A fitted model's guesses (not simulated directly)

When Se-Ge-Ga-Sb glass (17 at.% Ge, 6 at.% Ga and 5 at.% Sb, balance Se) is calculated with an ML model of a learned potential, the density is 4.23 g/cm³.

We ran an ML model of a learned potential on Sc22.4Si17.6O42N18 glass and found that its density is 3.35 g/cm³.

When Te-Se-Ge-Ga glass (29 at.% Se, 21 at.% Ge and 8 at.% Ga, balance Te) is calculated with an ML model of a learned potential, the density is 4.92 g/cm³.

When amorphous As25Ge9Si7S59 is calculated with an ML model of a learned potential, the density is 2.62 g/cm³.

We ran an ML model of a learned potential on silicon lanthanum tantalum oxide glass (Si0.6La0.26Ta0.14O1.94) and found that its density is 4.12 g/cm³.

When amorphous Si56La35Sr9 oxynitride with 20% N is calculated with an ML model of a learned potential, the density is 4.31 g/cm³.

We ran an ML model of a learned potential on Se-Ge-Ga-Si glass (30 at.% Ge, 16 at.% Ga and 8 at.% Si, balance Se) and found that its density is 4.50 g/cm³.

We ran an ML model of a learned potential on Te-Sb-As glass (20 at.% Sb and 15 at.% As, balance Te) and found that its density is 5.87 g/cm³.

We ran an ML model of a learned potential on Te-As-S-Si glass (24 at.% As, 22 at.% S and 12 at.% Si, balance Te) and found that its density is 4.22 g/cm³.

When Al16.9Ge15.7Y7.7O42.4N17.3 glass is calculated with an ML model of a learned potential, the density is 3.94 g/cm³.

We ran an ML model of a learned potential on silicon lanthanum tantalum oxide glass (Si0.59La0.33Ta0.08O1.875) and found that its density is 4.15 g/cm³.

We ran an ML model of a learned potential on Se-S-Ge glass (22 at.% S and 19 at.% Ge, balance Se) and found that its density is 3.52 g/cm³.